A fitted model's guesses for materials that may not exist:

- cubic La₃ScO in No. 221: ML-r2SCAN+rVV10, quasi-harmonic to first order average linear CTE at room temperature (r2SCAN) 10.0 ×10⁻⁶ K⁻¹
- Hg2CdMnTe4 in I-42m: ML-r2SCAN+rVV10 average linear thermal expansion coefficient at room temperature 4.6 ×10⁻⁶ K⁻¹
- trigonal B₂Mo₂SeS in No. 164: ML-DFT-r2SCAN average linear thermal expansion coefficient at room temperature 8.0 ×10⁻⁶ K⁻¹
- Zn8Te3Se3S2 in P31: ML-r2SCAN+rVV10 average linear thermal expansion coefficient at room temperature 7.7 ×10⁻⁶ K⁻¹
- orthorhombic Sr₉Y₃Cr₄C₁₂ in No. 63: ML-DFT-r2SCAN average linear thermal expansion coefficient at room temperature 9.8 ×10⁻⁶ K⁻¹
- cubic MgBe₇Se₈ in No. 216: ML-DFT-r2SCAN average linear thermal expansion coefficient at room temperature 7.7 ×10⁻⁶ K⁻¹
- Co2AlSi2 in P-3m1: ML-r2SCAN, quasi-harmonic to first order average linear CTE at room temperature (r2SCAN) 8.8 ×10⁻⁶ K⁻¹
- tetragonal Zn₅Ag₆Sn₄Ge₅Te₂₀ in No. 82: ML-r2SCAN+rVV10, quasi-harmonic to first order average linear CTE at room temperature (r2SCAN) 7.9 ×10⁻⁶ K⁻¹
- Zr5Sc5N8 in P-4m2: ML-r2SCAN, quasi-harmonic to first order average linear CTE at room temperature (r2SCAN) 6.6 ×10⁻⁶ K⁻¹
- Zr6TaIn3C6Bi2 in P3m1: ML-DFT-r2SCAN average linear thermal expansion coefficient at room temperature 8.4 ×10⁻⁶ K⁻¹
- triclinic Ga₂₁Sn₃₂Bi₄As₇ in No. 1: ML-DFT-r2SCAN average linear thermal expansion coefficient at room temperature 7.5 ×10⁻⁶ K⁻¹
- cubic yttrium(III) nitride in No. 225: ML-DFT-r2SCAN average linear thermal expansion coefficient at room temperature 8.7 ×10⁻⁶ K⁻¹
- hexagonal SrRhP in No. 194: ML-r2SCAN, quasi-harmonic to first order average linear CTE at room temperature (r2SCAN) 11.5 ×10⁻⁶ K⁻¹
- trigonal Mg₄As₂O₉ in No. 165: ML-r2SCAN, quasi-harmonic to first order average linear CTE at room temperature (r2SCAN) 8.4 ×10⁻⁶ K⁻¹
- rhombohedral Zn₇Hf(BO₃)₆ in No. 148: ML-DFT-r2SCAN average linear thermal expansion coefficient at room temperature 5.1 ×10⁻⁶ K⁻¹
- orthorhombic Y₃Ti₂V₂Si₃Ni₅ in No. 62: ML-r2SCAN, quasi-harmonic to first order average linear CTE at room temperature (r2SCAN) 9.6 ×10⁻⁶ K⁻¹